Machine-learning estimates, not calculations

| Compound | Theory | Remark | Result |
|---|---|---|---|
| Amm2 BaTiO3(100) on P-3m1 Pr2O2Se(01-11) | estimated r2SCAN+rVV10 | - | work per unit area to separate the interface into two free surfaces 1.52 J/m^2 |
| orthorhombic V2MoO8(010) on an orthorhombic ZrGeTe4(010) substrate | estimated r2SCAN+rVV10 | - | work per unit area to separate the interface into two free surfaces 0.53 J/m^2 |
| cubic BeS(110) on an orthorhombic Ca3SiO(100) substrate | estimated r2SCAN+rVV10 | - | work per unit area to separate the interface into two free surfaces 0.6 J/m^2 |
| TiAl(101) on CaCO3(10−14) (calcite structure) | estimated r2SCAN+rVV10 | this method failed a lab check: a work of adhesion's change between two substrates | reversible work per unit area to separate the interface into two free surfaces 0.96 J/m^2 |
| trigonal ZrS2(0001) on a tetragonal BaSe3(100) substrate | estimated r2SCAN+rVV10 | - | work per unit area to separate the interface into two free surfaces 0.24 J/m^2 |
| tetragonal TiAlN2(001) [rock salt (100)] on an orthorhombic Cu3Sn(001) substrate | estimated r2SCAN+rVV10 | - | work per unit area to separate the interface into two free surfaces 1.61 J/m^2 |
| P63/mmc Ti3SiC2(0001) on Pn-3m Cu2O(111) | estimated r2SCAN+rVV10 | this method failed a lab check: work of separation | work per unit area to separate the interface into two free surfaces 5.18 J/m^2 |
| Im-3m Mo(110) on P42/mnm Ti2N(210) | estimated r2SCAN+rVV10 | - | work per unit area to separate the interface into two free surfaces 4.38 J/m^2 |